Estimated by a model fitted to DFT

compound, space group, case, method, remark, result
zinc-blende SiGe, -, "substitutional lanthanum on the germanium site adjacent to substitutional rhenium on the germanium site, ordered arrangement of the alloy atoms", ML-estimated HSE, shallow levels aren't counted, transition level above valence band (+1/0) 0.56 eV
silicon (Si), -, copper in an interstitial position adjacent to sodium in an interstitial position, estimated HSE, shallow levels aren't counted, transition level above valence band (+2/+1) 0.63 eV
α-quartz germanium dioxide, -, substitutional boron on the germanium site adjacent to substitutional beryllium on the germanium site, ML-predicted HSE, shallow levels aren't counted, transition level above valence band (+1/0) 0.88 eV
sinoite (disilicon dinitride oxide), -, substitutional indium on the silicon site adjacent to substitutional selenium on the nitrogen site, ML-HSE, shallow levels aren't counted, transition level above valence band (+1/0) 0.4 eV
ferroelectric orthorhombic hafnium oxide, -, substitutional fluorine on the oxygen site adjacent to substitutional lutetium on the hafnium site, ML-estimated HSE, shallow levels aren't counted, transition level above valence band (+1/0) 0.4 eV
4H-SiC, P63mc, Be on Si's site next to Te on Si's site, estimated HSE, shallow levels aren't counted, transition level above valence band (0/-2) 3.03 eV
HfZrO4, Pc, "interstitial O next to interstitial Zr, an ordered alloy", ML-predicted HSE, shallow levels aren't counted, transition level above valence band (+2/0) 3.95 eV
gallium arsenide (GaAs), -, arsenic on the gallium site adjacent to substitutional tungsten on the gallium site, ML-HSE, shallow levels aren't counted, transition level above valence band (+2/+1) 0.51 eV